| Formula | Space group | Theory | Result |
|---|---|---|---|
| Ti3Fe5B2 | P4/mbm | ML-r²SCAN | predicted band gap 0.00 eV |
| BeGe₆Te₇ | R3 | ML-r²SCAN+rVV10 | rigidity modulus 21.7 GPa |